Surrogate-model predictions

P63/m Si3N4(10-10) on Fm-3m CdO(100) by ML-estimated r²SCAN+rVV10 -> work of separation 2.13 J/m²
Pm-3m LuPd(111) on R-3m CsICl2(01-12) by ML-estimated r²SCAN+rVV10 (remark: this method failed a lab check: work of separation) -> work of separation 2.45 J/m²